Please note that all values here are machine-learned estimates of the indicated method's results, not actual calculations or measurements. Some random noise has been added.

Result for the Ge vacancy and Mg substituting for Si on neighbouring sites in SiGe, ML-predicted HSE06 level, binding energy (separated minus paired, all defects neutral): 1.94 eV.
The entry for Sc at a site normally held by Mo immediately neighbouring Na on the Mo sublattice in MoS2 (P63/mmc) records the ML-predicted HSE06 defect-pair binding energy (all species neutral, positive for attraction) as 0.5 eV.
Method: ML-predicted r2SCAN; property: interface segregation energy (lowest-energy interface site minus semiconductor bulk site); structure: Ag at an interstitial site sitting between the Cr3Ge film and the Ge(111) surface (remark: an idealized interface); value: about -2.0 eV.
We consider Nb(110) deposited over 12.2 Cl atoms per square nanometre on FeB-type HfSi(210) (remark: this method has passed no lab check, and failed one on pairs that react), for which the ML-predicted r2SCAN+rVV10 relaxed interfacial work of separation is 0.9 J/m².
In this work, the interface segregation energy for Zn (hcp) on Si(111) with Ti at an interstitial site at the interface (remark: an idealized interface) at the ML-predicted r2SCAN level is about -1.5 eV.
Within the ML-predicted HSE06 approximation, the pair binding strength (energy by which the neutral pair lies below its separate neutral constituents) for Ge (Fd-3m) containing a single Ni interstitial and one Ba atom in place of a host Ge atom as nearest neighbours takes the value 1.89 eV.
Modelling the nearest-neighbour configuration of one N atom in place of a host Si atom and a single Zn interstitial in Si with ML-predicted HSE06, one finds that the defect binding energy (pair and separate parts all uncharged, positive means bound) is 2.4 eV.
For a pair of adjacent defects in Si (Fd-3m) comprising Au at an interstitial site and an extra Zr atom between lattice sites (remark: all defects neutral), the defect-pair binding energy at the ML-predicted HSE06 level of theory is 1.38 eV.
For a system consisting of a single B interstitial with the F interstitial as its nearest neighbour in Ge, the ML-predicted HSE06 pair dissociation energy (energy needed to split the neutral pair into isolated neutral defects) is 1.87 eV.
The ML-predicted HSE06 result for the neutral-pair binding energy (positive when the pair is more stable than its separate neutral parts) of In0.5Ga0.5As, with In and Ga in alternate (001) planes (the real alloy is mostly random) with interstitial Zn sitting right next to one B atom in place of a host In atom is 0.4 eV.
Estimated work of separation (relaxed, with the impurity staying on whichever surface gives the lower energy) for the Sn(100)/LaGaO3(120) (orthorhombic perovskite structure) boundary decorated with 6.8e14 atoms/cm² of Cr (remark: this method failed a lab check: a work of adhesion's change between two substrates) (ML-predicted r2SCAN+rVV10): 1.37 J/m².
At the ML-predicted r2SCAN level, the bulk-to-interface segregation energy for a single C interstitial where ErSi meets Ge(001) (remark: an idealized interface) is -2.7 eV.
Property: pairing energy (isolated neutral defects minus neutral pair, positive if bound); system: one Ta atom in an interstitial position immediately neighbouring Ni at a site normally held by Si in SiGe, ordered as zinc blende (the real alloy is random); ML-predicted HSE06 value: 2.40 eV.
Property: pair binding energy (neutral charge states, negative if unbound); system: vanadium on the Mg sublattice directly beside the Na_Mg substitutional defect in rock-salt MgO; ML-predicted HSE06 value: 5.4 eV.
Within the ML-predicted HSE06 approximation, the interstitial binding energy (relative to the existing neutral cluster and a distant neutral interstitial, positive if bound) for the complex formed when an interstitial Ta atom joins the dopant-decorated vacancy As4V in germanium takes the value 1.82 eV.
The ML-predicted r2SCAN functional places the best-site segregation energy for the HfW2/Ge(001) heterointerface hosting interstitial Ni (remark: an idealized interface) at -1.3 eV.
Density functional theory with ML-predicted HSE06 puts the association energy (energy released on pairing, with all species neutral) for Nb occupying one In site immediately neighbouring a single In vacancy in In2O3 at 4.01 eV.
If ML-predicted HSE06 is used for a vacancy whose nearest neighbours include one B and two Bi in Si, the resulting total neutral-cluster binding energy is about 4.32 eV.
